These calculated values have been blurred a little, so none is exact

alpha-Al2O3 (R-3c), complex of La substituting for Al and substitutional Y on the Al sublattice; approximate HSE06; binding energy (attraction positive) for La_Al(+1) + Y_Al(0) → La_Al–Y_Al(+1) 0.21 eV
HfZrO4 (Pc), lanthanum atom occupying a hafnium site next to tungsten in place of one hafnium atom, an ordered alloy; approximate HSE06 (remark: some electrons of La_Hf–W_Hf(-4) may be the host's own; some electrons of W_Hf(-3) may be the host's own); complex binding energy, La_Hf(-1) + W_Hf(-3) → La_Hf–W_Hf(-4) 0.43 eV